Neural-network predictions for real and hypothetical materials

crystal, symmetry, system, theory, remark, result
Ca3(BO3)2 (tricalcium diborate), Pnnm, temperature: 300, ML-r2SCAN, -, mean lattice thermal conductivity with one isotope of each element at 300 K by the Boltzmann equation in r2SCAN 5.6 W/(m K)
GeAsTeSe glass (atomic ratio Ge:As:Te:Se = 51:28:11:10), -, -, ML-r2SCAN+rVV10, a learned potential made the glass, density 5.14 g/cm³